{"formula": "NbSb2 (001) grown on Ga2AsP (100) [zincblende (110)]", "xc": "ML-r²SCAN+rVV10", "remark": "this method failed a lab check", "work of separation W_sep [J/m^2]": 1.9}